Estimated by a model fitted to DFT

## Hf0.5Zr0.5O2 in hafnia's polar orthorhombic form, with Hf and Zr in alternate (001) planes, one F atom in place of a host O atom adjacent to an extra Li atom between lattice sites
ML-estimated HSE06 results
complex binding energy with E_F at the conduction band's bottom: 0.72 eV

## 3C-SiC, Sr substituting for C adjacent to Ge substituting for Si
estimated HSE06 results
pair binding energy (Ge_Si(0) + Sr_C(+1) → Ge_Si–Sr_C(+1)): 0.33 eV

## wurtzite GaN (space group P63mc), interstitial Mn atom directly beside the As-on-Ga substitution
ML-HSE06 results
binding energy associated with As_Ga(0) + Mn_i(0) → As_Ga–Mn_i(0): 1.02 eV

## bixbyite Y2O3, nearest-neighbor pair of an extra, interstitial K atom and an extra, interstitial Cu atom
ML-HSE06 results
binding energy (positive if they attract) (Cu_i(-1) + K_i(+1) → Cu_i–K_i(0)): 0.62 eV

## bulk hexagonal BN, nearest-neighbour configuration of the Ag-on-B substitution and an interstitial Mn atom
surrogate HSE06 results
complex binding energy with E_F at mid-gap: 3.64 eV

## m-hafnium dioxide, complex formed by a substitutional F impurity at the O site and vanadium in an interstitial position
ML-estimated hybrid DFT (HSE06) results
binding energy (positive if they attract) (F_O(+1) + vanadium_i(+3) → F_O–vanadium_i(+4)): -0.67 eV

## zinc-blende GaAs (space group F-43m), substitutional C on the As site paired with Re substituting for Ga at nearest-neighbour distance
ML-estimated HSE06 results
pair binding energy for a Fermi level at mid-gap: 0.32 eV

## ceria (CeO2) (space group Fm-3m), nearest-neighbour pair of one Ge atom in place of a host Ce atom and Ta occupying one Ce site
surrogate HSE06 results
neutral-state association energy: 0.48 eV

## zinc-blende ZnSe (space group F-43m), F interstitial beside Nb in place of one Zn atom
ML-estimated HSE06 results
pair binding energy (Nb_Zn(0) + F_i(-1) → Nb_Zn–F_i(-1)): 0.27 eV

## zinc-blende InP (space group F-43m), vacancy left by a missing In atom as a nearest neighbour of F substituting for P
surrogate HSE06 results
charge-conserving binding energy for F_P(+2) + v_In(-2) → F_P–v_In(0): 2.58 eV

## monoclinic ZrO2, La_Zr-Mn_Zr pair
ML-predicted HSE06 results
binding energy (positive if they attract) (Fermi level at the host's own trapped hole's level): 0.22 eV

## rhombohedral perovskite LaAlO3, single C atom replacing O with an interstitial Cu atom as its nearest neighbour
ML-estimated HSE06 results
defect-pair binding energy for C_O(-2) + Cu_i(+1) → C_O–Cu_i(-1): 1.49 eV

## beta-Si3N4, nearest-neighbor pair of Sc substituting for Si and an O atom occupying a N site
estimated HSE06 results
binding energy at E_F = mid-gap: 1.61 eV

## rutile SnO2, Sn_O substitutional defect with Br occupying one O site as its nearest neighbour
ML-predicted HSE06 results
complex binding energy, Br_O(+1) + Sn_O(+6) → Br_O–Sn_O(+7): -1.24 eV

## wurtzite ZnO, Cu on the Zn site beside Be in place of one Zn atom
ML-HSE06 results
binding energy (positive if they attract) (Be_Zn(0) + Cu_Zn(+1) → Be_Zn–Cu_Zn(+1)): 0.13 eV

## tetragonal SrTiO3, Cu-on-Sr substitution immediately neighbouring Mg at a site normally held by Ti
ML-HSE06 results
fixed-charge binding energy for Cu_Sr(-1) + Mg_Ti(-2) → Cu_Sr–Mg_Ti(-3): 0 eV

## InGaZnO4 (space group P2/m), nearest-neighbor pair of Sn at a Ga site and Si on the O site, an ordered alloy
estimated HSE06 results
binding energy of the complex formed via Si_O(+2) + Sn_Ga(+1) → Si_O–Sn_Ga(+3): -0.57 eV

## cubic In2O3, S_O-H_i complex
ML-predicted HSE06 results
binding energy, neutral complex from neutral partners: 0.15 eV

## corundum (Al2O3), nearest-neighbor pair of a Zr_Al substitution and a Be_Al substitution
ML-HSE06 results
neutral binding energy: 5.77 eV

## quartz-type GeO2, Lu on Ge's site next to Si on Ge's site
surrogate HSE06 results
binding energy with pair and constituents neutral: 0.36 eV

## fluorite CaF2, As on F's site next to O on F's site
ML-estimated HSE06 results
binding energy (attraction positive) for As_F(+1) + O_F(0) → As_F–O_F(+1): 2.61 eV

## zinc-blende SiGe, N_Si-P_Si pair, an ordered alloy
ML-HSE06 results
energy released by the reaction N_Si(+1) + P_Si(+1) → N_Si–P_Si(+2): -0.18 eV

## β-Ga2O3, V_Ga-Cr_i complex
ML-HSE06 results
binding energy at E_F = the host's own trapped hole's level: 1.91 eV

## diamond cubic Si (space group Fd-3m), interstitial Co next to interstitial Na
ML-HSE06 results
association energy for Co_i(0) + Na_i(+1) → Co_i–Na_i(+1): 0.11 eV

## low quartz (SiO2), Li on Si's site next to Zr on Si's site
ML-HSE06 results
defect-pair binding energy for Li_Si(-1) + Zr_Si(0) → Li_Si–Zr_Si(-1): 1.76 eV

## CuAu-I ordered InGaAs2 (space group P-4m2), substitutional N on the As site and a single Si atom replacing In on neighbouring sites, an ordered alloy
ML-predicted HSE06 results
complex binding energy, N_As(0) + Si_In(+1) → N_As–Si_In(+1): -0.18 eV

## germanium, Mn atom at an interstitial site beside P substituting for Ge
ML-estimated HSE06 results
binding energy with the Fermi level at the valence band's top: -0.41 eV

## zinc-blende AlAs, nearest-neighbor pair of a Ca_Al substitution and a C atom occupying an As site
ML-predicted HSE06 results
complex binding energy for total charge -1: 0.42 eV

## wurtzite BeO, substitutional Mo on the Be site as a nearest neighbour of Ta substituting for Be
ML-HSE06 results
binding energy (positive if they attract) (Mo_Be(-2) + Ta_Be(-2) → Mo_Be–Ta_Be(-4)): 0.67 eV

## rock-salt MgO, Br_O-V_Mg pair
estimated HSE06 results
binding energy when E_F lies at the conduction band's bottom: 2.02 eV

## cuprite Cu2O, complex of a N_O substitution and a Li_i interstitial
ML-predicted HSE06 results
charge-neutral pair binding energy: 1.95 eV

## zircon, ZrSiO4, nearest-neighbour pair of an empty Si lattice site and Hf at a site normally held by Zr
ML-HSE06 results
energy gain upon Hf_Zr(0) + v_Si(-4) → Hf_Zr–v_Si(-4): 0.33 eV